Neural-network predictions for real and hypothetical materials

According to ML-r2SCAN+rVV10, the LaPd₃(100)/NaF(100) interface (remark: this method failed a lab check) has a work of separation of 0.58 J/m².

According to ML-r2SCAN+rVV10, the BaAu₂O₄(110)/ZrN(100) interface (remark: this method failed a lab check) has a work of separation of 3.97 J/m².

According to ML-r2SCAN+rVV10, the MgGeP₂(001)/MgSe(100) interface (remark: this method failed a lab check) has a work of separation of 0.64 J/m².

At the ML-r2SCAN+rVV10 level, the Mo₃Al₂C(110)/Hf₂Ge(211) interface (remark: this method failed a lab check) shows a work of separation of 3.83 J/m².

At the ML-r2SCAN+rVV10 level, the RhTe(101̄0)/HoS(100) interface (remark: this method failed a lab check) shows a work of separation of 1.52 J/m².

According to ML-r2SCAN+rVV10, the PtCoO₂(0001)/ZnAs(001) interface (remark: this method failed a lab check) has a work of separation of 3.69 J/m².

At the ML-r2SCAN+rVV10 level, Fm-3m ScAs(100) on Fm-3m CdO(100) (remark: this method failed a lab check) shows a work of separation of 1.24 J/m².

According to ML-r2SCAN+rVV10, Pm-3m BaSnO3(100) on R-3m Bi2Te3(0001) (remark: this method failed a lab check) has a work of separation of 0.46 J/m².

According to ML-r2SCAN+rVV10, the LaPt₂(111)/MoSe₂(0001) interface, coincidence cell 2 (remark: this method failed a lab check) has a work of separation of 1.22 J/m².

According to ML-r2SCAN+rVV10, the AlF₃(101̄4)/CuGaSe₂(110) interface (remark: this method failed a lab check) has a work of separation of 0.55 J/m².

According to ML-r2SCAN+rVV10, the AuSn(101̄1)/BaF₂(111) interface (remark: this method failed a lab check) has a work of separation of 0.44 J/m².

At the ML-r2SCAN+rVV10 level, the Pt₂Ge(101̄1)/Cu₃Ge(001) interface (remark: this method failed a lab check) shows a work of separation of 2.70 J/m².